{"formula": "BeZnS2", "sg": "Pm", "case": "S antisite on the Be site (S_Be)", "xc": "ML-HSE06 hybrid DFT", "remark": "further charges may be stable", "transition level below conduction band (+1/0) [eV]": 3.3}
{"formula": "rubidium hexachloroplatinate(IV) (Rb2PtCl6)", "sg": "Fm-3m", "case": "N dopant on a Cl site (N_Cl)", "xc": "ML-r²SCAN+rVV10 with HSE06 band edges", "remark": "further charges may be stable", "transition level below conduction band (+1/0) [eV]": 2.3}
{"formula": "Sr2MgAs2", "sg": "Cmc21", "case": "Se dopant on an As site (Se_As)", "xc": "ML-r²SCAN+rVV10 with HSE06 band edges", "remark": "further charges may be stable", "transition level below conduction band (+1/0) [eV]": 0.0}
{"formula": "BiF5", "sg": "I4/m", "case": "S on Bi's site", "xc": "ML-HSE06 hybrid DFT", "remark": "further charges may be stable", "transition level below conduction band (+1/0) [eV]": 2.4}
{"formula": "RbNbS3", "sg": "Pnma", "case": "W on Nb's site", "xc": "ML-DD-RSH-CAM", "remark": "further charges may be stable", "transition level below conduction band (+1/0) [eV]": 0.6}
{"formula": "orthorhombic scandium(III) molybdate", "case": "Zr dopant on a Sc site (Zr_Sc)", "xc": "ML-r²SCAN with HSE06 band edges", "remark": "further charges may be stable", "transition level below conduction band (+1/0) [eV]": 0.7}
{"formula": "ScPSe3S", "sg": "P-1", "case": "F dopant on a Se site (F_Se)", "xc": "ML-r²SCAN+rVV10 with HSE06 band edges", "remark": "further charges may be stable", "transition level below conduction band (+1/0) [eV]": 1.1}
{"formula": "AgIn3P2Se2", "sg": "P-4m2", "case": "Ge dopant on an In site (Ge_In)", "xc": "ML-DD-RSH-CAM", "remark": "further charges may be stable", "transition level below conduction band (+1/0) [eV]": 0.0}
{"formula": "LiInTeS", "sg": "Cc", "case": "I dopant on a Te site (I_Te)", "xc": "ML-HSE06 hybrid DFT", "remark": "further charges may be stable", "transition level below conduction band (+1/0) [eV]": 0.4}
{"formula": "beryllium telluride (BeTe)", "sg": "P3221", "case": "In dopant on a Be site (In_Be)", "xc": "ML-HSE06 hybrid DFT", "remark": "further charges may be stable", "transition level below conduction band (+1/0) [eV]": 1.1}
{"formula": "Cu2LiSiSe4", "sg": "Pmn21", "case": "Mg on Li's site", "xc": "ML-r²SCAN with HSE06 band edges", "remark": "further charges may be stable", "transition level below conduction band (+1/0) [eV]": 0.1}
{"formula": "SrIn2O4", "sg": "P21/m", "case": "I on O's site", "xc": "ML-r²SCAN with HSE06 band edges", "remark": "further charges may be stable", "transition level below conduction band (+1/0) [eV]": 0.0}
{"formula": "Ra6Cu3Sn4P8O33", "sg": "C2/m", "case": "interstitial H", "xc": "ML-r²SCAN+rVV10 with HSE06 band edges", "remark": "further charges may be stable", "transition level below conduction band (+1/0) [eV]": 0.9}
{"formula": "ordered InSb0.125As0.875", "sg": "F-43m", "case": "native Sb interstitial (Sb_i)", "xc": "ML-HSE06 hybrid DFT", "remark": "further charges may be stable", "transition level below conduction band (+1/0) [eV]": 0.0}
{"formula": "Li2MgO2", "sg": "P63/mmc", "case": "Zr dopant on a Li site (Zr_Li)", "xc": "ML-r²SCAN with HSE06 band edges", "remark": "further charges may be stable", "transition level below conduction band (+1/0) [eV]": 0.8}
{"formula": "Bi6ZnO7(PO4)2", "sg": "C2", "case": "native O interstitial (O_i)", "xc": "ML-r²SCAN with HSE06 band edges", "remark": "further charges may be stable", "transition level below conduction band (+1/0) [eV]": 3.1}
{"formula": "Ba16Zr3TiAs16", "sg": "P42/nmc", "case": "Se on As's site", "xc": "ML-r²SCAN+rVV10 with HSE06 band edges", "remark": "further charges may be stable", "transition level below conduction band (+1/0) [eV]": 0.0}
{"formula": "Cu2CdGeTeSe3", "sg": "Cm", "case": "As on Ge's site", "xc": "ML-r²SCAN+rVV10 with HSE06 band edges", "remark": "further charges may be stable", "transition level below conduction band (+1/0) [eV]": 0.1}
{"formula": "carborundum (SiC)", "sg": "P63mc", "case": "B dopant on a Si site (B_Si)", "xc": "ML-HSE06 hybrid DFT", "remark": "further charges may be stable", "transition level below conduction band (+1/0) [eV]": 2.8}
{"formula": "BaAs2F12", "sg": "P-1", "case": "H in an interstitial position (H_i)", "xc": "ML-r²SCAN+rVV10 with HSE06 band edges", "remark": "further charges may be stable", "transition level below conduction band (+1/0) [eV]": 2.9}
{"formula": "Sr7Hf(BO3)6", "sg": "R-3", "case": "Zn on B's site", "xc": "ML-HSE06 hybrid DFT", "remark": "further charges may be stable", "transition level below conduction band (+1/0) [eV]": 5.3}
{"formula": "AgCu2PSe4", "sg": "I-42m", "case": "Mg on Cu's site", "xc": "ML-r²SCAN with HSE06 band edges", "remark": "further charges may be stable", "transition level below conduction band (+1/0) [eV]": 0.0}
{"formula": "MgCO3", "sg": "R-3c", "case": "interstitial O", "xc": "ML-DD-RSH-CAM", "remark": "further charges may be stable", "transition level below conduction band (+1/0) [eV]": 7.1}
{"formula": "La2SnS5", "sg": "Pbam", "case": "H in an interstitial position (H_i)", "xc": "ML-HSE06 hybrid DFT", "remark": "further charges may be stable", "transition level below conduction band (+1/0) [eV]": 0.0}